Estimates for ideal, clean interfaces

PbSe (110) on CaCN$_{2}$ (01$\bar{1}$2)
functional: surrogate r²SCAN+rVV10
ideal work of separation: 0.4 J/m^2